Predictions of a model fitted to DFT (not first-principles results)

| crystal | space group | system | method | remark | result |
|---|---|---|---|---|---|
| AlMg$_{2}$N | P6$_{3}$/mmc, no. 194 | neutral vacant aluminum site, Al-rich conditions | ML-r2SCAN | - | E$_{f}$ 0.7 eV |
| Te$_{2}$Zr | P$\bar{3}$m1, no. 164 | (0001) surface | an ML model of the study of adsorption in HSE06+D4 (starting from r2SCAN's structures) | - | adsorption energy ΔE_H calculated with HSE06+D4 0.9 eV |
| In0.125Ga0.875As0.8125P0.1875/Ge on Si0.75Ge0.25(001) | - | - | ML-HSE06 + SOC | this method failed a lab check | valence band step from the second layer to the first layer -0.6 eV |
| CuZn(110) in contact with anatase-type TiO$_{2}$(101) | - | - | ML-r2SCAN+rVV10 | this method failed a lab check | work of interfacial separation per unit area 0.7 J/m² |
| BaK$_{2}$O$_{7}$P$_{2}$ | P$\bar{1}$, no. 2 | (2 0 $\bar{3}$) surface, from the bulk band edges | ML-HSE06 | - | E$_{vac}$ − E$_{VBM}$ 6.7 eV |
| MgFe3O4 | Pmn21 | - | ML-r2SCAN+U and HSE06 | - | static ε$_{r}$ 9 |
| LaAg5Zn | I-4m2 | - | ML-r2SCAN | - | intraband plasma frequency 3.8 eV |
| Ge(100)–Ti$_{3}$Pt$_{5}$ interface | - | - | ML-r2SCAN | - | energy per unit interface area 0.8 J/m² |